Compound & Symmetry & Case & Theory & Remark & Result \\
\hline
tetragonal Ag1 Ca1 Sb1 Se4 & I$\bar{4}$, tetragonal & - & ML-r²SCAN and r²SCAN+rVV10 & - & static dielectric constant 11.0 \\
trigonal Br3 Hg1 Rb1 & P3$_1$21, trigonal & - & ML-r²SCAN+rVV10 & - & effective mass of electrons 0.41 mₑ \\
rhombohedral C2 S6 Te1 & R3, rhombohedral & - & ML-DFT-HSE06 & - & estimated energy gap 1.76 eV \\
MoRh2Pt6 & P42/mnm & - & ML-DFT-r2SCAN & - & plasma frequency 4.68 eV \\
crystalline MoCaN$_2$ electrode on a-HfSiO$_4$ & - & - & ML-DFT-r2SCAN & a learned potential made the glass & rigid work of separation 1.81 J/m² \\
orthorhombic Hg2 O3 Se2 Zn3(100) slab & Pbam, orthorhombic & from the bulk band edges & ML-DFT-r2SCAN & - & ionization potential 5.64 eV \\
Pd(111) on InTaO4(010) (wolframite structure) & - & - & ML-r²SCAN+rVV10 with HSE06 band edges & - & E$_c$ − E$_F$ at the interface 2.38 eV \\
monoclinic NbAs$_2$ (20$\bar{1}$)/ZrSi2-type HfGe$_2$ (010) & - & - & ML-r²SCAN+rVV10 & this method failed a lab check & separation work 2.40 J/m² \\
crystalline NbWC$_2$ electrode on a-Al$_2$O$_3$, interfacial oxygen 4.5 nm⁻² & - & - & ML-DFT-r2SCAN & a learned potential made the glass & rigid work of separation 2.05 J/m² \\
P-4m2 InGaSb2(100) [zincblende (110)] on P41212 SiO2(101), fit 2 & - & - & ML-r²SCAN+rVV10 & this method failed a lab check & separation work 1.47 J/m² \\
monoclinic Ba1 Eu2 O6 Pt1 & P2$_1$/c, monoclinic & - & ML-DFT-r2SCAN & - & shear modulus of elasticity 49 GPa \\
amorphous Si60Al33La7 oxynitride with 20% N & - & - & ML-r²SCAN with HSE06's shift & a learned potential made the glass; this method failed a lab check & estimated Tauc band gap 5.71 eV \\
trigonal In9 Ni6 Pt2 Si3 & P3m1, trigonal & - & ML-PBEsol + SOC & - & intrinsic resistivity at 300 K 12.3 micro-ohm cm \\
rhombohedral Ga3 Ge4 Sc1 Te4 & R$\bar{3}$m, rhombohedral & - & ML-DFT-HSE06 & - & estimated energy gap 0.69 eV \\
Y$_2$Si$_2$O$_7$ (110) (thortveitite type) covered by Au (001) & - & - & ML-r²SCAN+rVV10 & this method failed a lab check & ideal work of separation (W$_{sep}$) 0.77 J/m² \\
In$_x$Al$_{1-x}$Sb (x = 0.5)–AlAs$_{1-x}$Sb$_x$ (x = 0.4375) heterointerface on InP(001) & - & - & ML-HSE06 + SOC & this method failed a lab check & valence band offset (In$_{0.5}$Al$_{0.5}$Sb relative to AlAs$_{0.5625}$Sb$_{0.4375}$) 0.91 eV \\
rhombohedral Mn1 Pt3 Se8 & R$\bar{3}$m, rhombohedral & - & ML-DFT-HSE06 & - & estimated energy gap 0.11 eV \\
Tc3Sr on amorphous Al2O3 & - & - & ML-DFT-r2SCAN & a learned potential made the glass; this method failed a lab check & effective work function (EWF) 3.27 eV \\
orthorhombic Ge1 Mn1 Nb1 & Pnma, orthorhombic & - & ML-DFT-r2SCAN & without LO-TO splitting & maximum zone-center phonon frequency (no LO-TO splitting) 308 1/cm \\
monoclinic Al1 Cd1 Cu1 S3 & Cm, monoclinic & Ga$_{Cd}$ & ML-r²SCAN+rVV10 with HSE06 band edges & further charges may be stable & (0/-1) level relative to the valence band maximum 1.78 eV \\
cubic Cr1 Li1 O12 Ta1 V3 & P2$_1$3, cubic & - & ML-DFT-r2SCAN & - & effective mass of a hole (m*$_h$) 19.1 mₑ \\
trigonal Cu6 Ir10 S1(10$\bar{1}$1) slab & P$\bar{3}$1m, trigonal & - & ML-DFT-r2SCAN & - & work function Φ 5.06 eV \\
Zr2SnSi3 & Cmcm & (110) surface & ML-DFT-r2SCAN & - & work function Φ 4.26 eV \\
hexagonal Mg3 V1 & P6$_3$/mmc, hexagonal & - & ML-DFT-r2SCAN & - & shear modulus of elasticity 30.3 GPa \\
rhombohedral Br6 Na2 Pu1 Rb1 & R3, rhombohedral & - & ML-r²SCAN+rVV10 & - & estimated energy gap 1.10 eV \\
Ti$_3$AlC$_2$/Cd$_2$SeTe (001) interface & - & - & ML-r²SCAN with HSE06 band edges & this method failed a lab check & E$_c$ − E$_F$ at the interface -0.11 eV \\
hexagonal As2 Se3 Y4 & P6$_3$/mmc, hexagonal & - & ML-r²SCAN+rVV10 & - & compression modulus 56 GPa \\
orthorhombic Gd$_2$TiO$_5$(210) slab & - & - & ML-DFT-r2SCAN & - & ionization potential 6.29 eV \\
hexagonal Ru & P6$_3$/mmc, hexagonal & single antimony impurity atom & ML-DFT-r2SCAN & - & solution energy relative to the elemental solute 1.01 eV \\
BaCuO2 & Cmcm & at 300 K & ML-DFT-r2SCAN & - & κ$_{lat}$ without phonon-isotope scattering 4.8 W/m·K \\
monoclinic Mg2 O8 Te3 & C2/c, monoclinic & - & ML-r²SCAN+U & without LO-TO splitting & maximum zone-center phonon frequency (no LO-TO splitting) 781 1/cm \\
rhombohedral Ag6 Ge7 Te14(0001) slab & R$\bar{3}$, rhombohedral & - & ML-r²SCAN+rVV10 & - & surface energy 0.31 J/m² \\